Estimates only: a machine-learned model predicted what each named method would give, and no value below is a calculation or measurement. Some random noise has been added.

ML-estimated HSE06 predicts the pair stabilization energy (energy saved by combining two neutral defects into a neutral complex) for the Ni_Ge substitutional defect with an interstitial Pt atom as its nearest neighbour in germanium to be 1.6 eV.
The binding energy (neutral pair relative to its separate neutral parts, positive if bound) for Sr at a site normally held by Ge with Sn on a host lattice site as its nearest neighbour in Ge, according to ML-estimated HSE06, is 0.4 eV.
The predicted defect-pair binding energy for substitutional Br on the Si site as a nearest neighbour of Bi on the Si sublattice in SiGe (F-43m) (remark: all defects neutral), using ML-estimated HSE06, is 1.1 eV.
The short answer is that the ML-estimated HSE06 neutral complex binding energy for the 1NN complex of the Cr-on-Ge substitution with Sn at a site normally held by Si in SiGe, ordered as zinc blende (the real alloy is random) is 0.48 eV.
Q: What is the ML-estimated HSE06 total binding energy (energy released on assembling the neutral cluster from isolated neutral defects) for the vacancy-centred AlTe2V cluster in Ge (Fd-3m)? A: 5.2 eV.
Next is a vacancy with three Te and one Zn on neighbouring lattice sites in silicon (remark: all defects neutral), where ML-estimated HSE06 puts the cumulative binding energy at 10.8 eV.
In the ML-estimated HSE06 description of substitutional B directly beside Zn on the Si sublattice in silicon (remark: all defects neutral), the binding energy is 0.7 eV.
Evaluating the interstitial-to-cluster binding energy for Ge (Fd-3m) containing Zn at an interstitial site attached to a single S4V defect (remark: all defects neutral) with ML-estimated HSE06 gives about 2.2 eV.
Note on B at an interstitial site attached to a vacancy with one Al on neighbouring lattice sites in silicon (remark: all defects neutral): stepwise interstitial binding energy with ML-estimated HSE06 is about 6.36 eV.
Using ML-estimated HSE06, we find that the binding energy (cost of moving the two defects far apart, all species neutral) for SiGe, ordered as zinc blende (the real alloy is random) with the Au_Si substitutional defect sitting right next to one Cd atom in place of a host Ge atom is 1.3 eV.
For an extra B atom between lattice sites added to a cluster of three C substituted next to a vacancy in Si (remark: all defects neutral), ML-estimated HSE06 gives the stepwise interstitial binding energy as 4.28 eV.
With ML-estimated HSE06, the interstitial detachment energy (cost of moving the added interstitial far from the cluster, all species neutral) for the complex formed when an extra S atom between lattice sites joins the vacancy-centred B3V cluster in Si (Fd-3m) is 5.4 eV.
The ML-estimated HSE06 data give the defect binding energy (pair and separate parts all uncharged, positive means bound) for a single Pt atom replacing Si in the first coordination shell of Ru at a site normally held by Si in SiGe as about 0.6 eV.
